# Values estimated by a neural network for materials that may not exist (not first-principles results)

ML-r2SCAN+rVV10 predicts that Pmn2_1 Ag3PS4(010) covered by F-43m InSb(110) has an interface dipole of -0.49 eV. ML-DFT-r2SCAN predicts that NbPS(001) surface (Immm) has a tensile surface stress averaged over directions of 2.79 N/m. ML-r2SCAN+U+rVV10 predicts that Mo6FrBr6Cl13 (P-31c) has a density of 3.97 g/cm³. ML-DFT-r2SCAN predicts that PaTa5Co2Pd (P1) has an absorption of a small sphere in water (700 to 1350 nm) of 3.56 μm²/μm³.